crystal & symmetry & method & conduction-band effective mass [m_0] \\
\hline
CrO₆H₁₈I₇ & No. 12 & ML-r2SCAN+U+rVV10 & 6.5 \\